Surrogate-model predictions

ML-predicted HSE06 gives the Ca_Ga-Mg_Ga complex in β-Ga2O3 a charge-neutral pair binding energy of 0.55 eV.